Estimates from a network trained on simulations for possibly hypothetical materials (not calculations).

LaO in P4/mmm, (001) surface by ML-r2SCAN => work function 2.80 eV
Ag₂HgSiSe₄(010) (Pmn2₁) with a zircon-type HfSiO₄(100) overlayer by ML-r²SCAN+rVV10 with HSE06 band edges => valence offset (film less substrate) -3.26 eV